Neural-network predictions for possibly hypothetical materials (not calculations):

| crystal | space group | case | theory | close anti-site pair energy [eV] |
|---|---|---|---|---|
| tetragonal Ir8Ga | I4/mmm | Ir–Ga antisite pair, charge: 0 | ML-r2SCAN meta-GGA | 0.05 |
| hexagonal titanium monoantimonide | P6_3/mmc | Sb–Ti antisite pair, charge: 0 | ML-r2SCAN meta-GGA | 4.91 |
| rhombohedral Mg11Te4Se3S4 | R3m | S–Se antisite pair, charge: 0 | ML-r2SCAN meta-GGA | -0.24 |
| tetragonal ZrP2Se6 | P4_2/m | Zr–P antisite pair, charge: 0 | ML-r²SCAN+rVV10 | 2.48 |
| CsAsO2Br2 | Pnma | Br and O on each other's sites, charge: 0 | ML-r2SCAN meta-GGA | 2.36 |
| tetragonal SrAlGe | I4_1md | Al–Ge antisite pair, charge: 0 | ML-r2SCAN meta-GGA | 0.42 |
| orthorhombic La4AlSbN | Cmcm | Sb–Al antisite pair, charge: 0 | ML-r2SCAN meta-GGA | 0.49 |
| MnAl2 | Fddd | Al and Mn on each other's sites, charge: 0 | ML-r2SCAN meta-GGA | 0.94 |
| cubic SnCr7N8 | Fm-3m | Sn–Cr antisite pair, charge: 0 | ML-r2SCAN meta-GGA | 2.97 |
| rhombohedral Mg5ZnAgSn3Pd5 | R3 | Sn–Zn antisite pair, charge: 0 | ML-r2SCAN meta-GGA | 0.31 |
| orthorhombic Y2Cr4BiPO16 | Cmmm | Bi–Y antisite pair, charge: 0 | ML-r2SCAN meta-GGA | 0.19 |
| Ni2GeSi3 | C2221 | Ge and Si on each other's sites, charge: 0 | ML-r2SCAN meta-GGA | -0.08 |